Estimated by a model fitted to DFT

cubic Na2S (110) with an α-Ti3SiC2 (0001) overlayer; ML-r2SCAN+rVV10 (remark: this method failed a lab check: work of separation); W_sep: 1.5 J/m²
SiC (100) (F-43m) with a β-Co (111) overlayer; ML-r2SCAN+rVV10 (remark: this method failed a lab check: work of separation); W_sep: 5.61 J/m²
P63/mmc TaS2(0001) on Cm ScAl3N4(010) [wurtzite (11-20)]; ML-r2SCAN+rVV10 (remark: this method failed a lab check: work of separation); W_sep: 0.66 J/m²
Im-3m Nb(110) on P21/c Ca3WO6(10-1); ML-r2SCAN+rVV10 (remark: this method failed a lab check: work of separation); W_sep: 2.28 J/m²
Fd-3m LaNi2(100) on Fm-3m SrO(100); ML-r2SCAN+rVV10 (remark: this method failed a lab check: work of separation); W_sep: 1.28 J/m²
M-LiTa3O8 (110) with a cubic C (100) overlayer; ML-r2SCAN+rVV10; W_sep: 1.26 J/m²
tetragonal CdGeAs2 (110) with a cubic YPt3 (110) overlayer; ML-r2SCAN+rVV10 (remark: this method failed a lab check: work of separation); W_sep: 3.05 J/m²
Sr (111)–BaSO4 (100) interface; ML-r2SCAN+rVV10 (remark: this method failed a lab check: a work of adhesion's change between two substrates); W_sep: 0.98 J/m²
cubic CuCl (110) with a cubic PbTiO3 (100) overlayer; ML-r2SCAN+rVV10; W_sep: 0.43 J/m²
orthorhombic BiTi8O7 (010) with a rhombohedral MoB2 (10-14) overlayer; ML-r2SCAN+rVV10; W_sep: 2.77 J/m²
monoclinic NbTe2 (10-1) with a β-Co (100) overlayer; ML-r2SCAN+rVV10; W_sep: 1.51 J/m²
cubic FeNi3 (100) with a tetragonal Ta5Ge3 (110) overlayer; ML-r2SCAN+rVV10; W_sep: 5.1 J/m²